Estimates from a network trained on simulations for materials that may not exist (not simulated directly):

Task: estimate the ML-DFT-r2SCAN result for MgZn2(BO3)2 in Pccn, #56.
Answer: effective mass of holes 2.8 mₑ

Q: What does ML-DFT-r2SCAN give for MgCuScSeS2 in Cmcm, #63?
A: The effective mass of holes is 0.7 mₑ.

Task: estimate the ML-r2SCAN+rVV10 result for Li2GaAl3O4N2 in Pmc2_1, #26.
Answer: effective mass of holes 2.6 mₑ

Q: What does ML-r2SCAN+rVV10 give for strontium chloride (SrCl2) in Fm-3m, #225?
A: The effective mass of holes is 1.4 mₑ.

Q: What does ML-DFT-r2SCAN give for Zn4In2O7 in P6_3/mmc, #194?
A: The effective mass of holes is 2.8 mₑ.

Task: estimate the ML-r2SCAN+rVV10 result for PbHgIn2I4 in C2/m, #12.
Answer: effective mass of holes 0.4 mₑ

Task: estimate the ML-r2SCAN+rVV10 result for RbK2Ag3As2 in R-3m.
Answer: effective mass of holes 0.8 mₑ

Q: What does ML-HSE06 with spin–orbit coupling give for Sc2Te2S in R-3m, #166?
A: The effective mass of holes is 0.32 mₑ.

Q: What does ML-r2SCAN+U give for SrLaFeNbO6 in I-4, #82?
A: The effective mass of holes is 10 mₑ.

Task: estimate the ML-r2SCAN+U result for Ta2VF12 in Imm2, #44.
Answer: effective mass of holes 31 mₑ

Task: estimate the ML-DFT-r2SCAN result for strontium aluminosilicate (SrAl2Si2O8) in P-3c1, #165.
Answer: effective mass of holes 5 mₑ

Q: What does ML-DFT-r2SCAN give for C3TeO8 in P6_3mc, #186?
A: The effective mass of holes is 3.2 mₑ.

Task: estimate the ML-DFT-r2SCAN result for LiH3F4 in C2/m, #12.
Answer: effective mass of holes 9 mₑ

Q: What does ML-DFT-r2SCAN give for Ba3WN4 in Pbca?
A: The effective mass of holes is 7 mₑ.

Task: estimate the ML-DFT-r2SCAN result for Mg5V3O12Br in P6_3/m, #176.
Answer: effective mass of holes 7 mₑ

Q: What does ML-DFT-r2SCAN give for Rb3EuSi2O7 in P6_3/mmc, #194?
A: The effective mass of holes is 7 mₑ.

Q: What does ML-r2SCAN+rVV10 give for Cs2YAcS4 in P2/m, #10?
A: The effective mass of holes is 1.2 mₑ.

Q: What does ML-r2SCAN+rVV10 give for C7H8N2Se in P2_1/c, #14?
A: The effective mass of holes is 5 mₑ.

Task: estimate the ML-r2SCAN+rVV10 result for C16H12MgO5 in P2/c, #13.
Answer: effective mass of holes 6 mₑ

Task: estimate the ML-r2SCAN+rVV10 result for As3P2Cl4O3F in Pcca, #54.
Answer: effective mass of holes 4 mₑ

Q: What does ML-r2SCAN+rVV10 give for CsNaTl2I4 in C2/m, #12?
A: The effective mass of holes is 1.3 mₑ.

Task: estimate the ML-r2SCAN+rVV10 result for Cs7Po2Br13Cl2 in P2_1, #4.
Answer: effective mass of holes 8 mₑ

Q: What does ML-r2SCAN+U give for HfV2Cr3Ge3O18 in C2?
A: The effective mass of holes is 7 mₑ.

Q: What does ML-r2SCAN+rVV10 give for K2Y2ZrS6 in C2/m, #12?
A: The effective mass of holes is 0.9 mₑ.

Q: What does ML-r2SCAN+rVV10 give for C4H4I2CuN8O6 in P2_1/c, #14?
A: The effective mass of holes is 11 mₑ.

Q: What does ML-r2SCAN+rVV10 give for CaLaMgFeO6 in Pc?
A: The effective mass of holes is 5 mₑ.

Task: estimate the ML-DFT-r2SCAN result for Ba4Ti4InGa7O24 in P-1, #2.
Answer: effective mass of holes 10 mₑ

Task: estimate the ML-r2SCAN+U+rVV10 result for Cs3CrBr6 in P2_1/c, #14.
Answer: effective mass of holes 9 mₑ

Q: What does ML-r2SCAN+rVV10 give for Rb3Na3Sb2Te4Se4 in P-1, #2?
A: The effective mass of holes is 1.7 mₑ.

Q: What does ML-DFT-r2SCAN give for YLaTeO6 in P-31c, #163?
A: The effective mass of holes is 4 mₑ.

Task: estimate the ML-DFT-r2SCAN result for CrTe3O9 in Cc, #9.
Answer: effective mass of holes 9 mₑ

Q: What does ML-r2SCAN+U give for VMoO5F in P31m?
A: The effective mass of holes is 2.9 mₑ.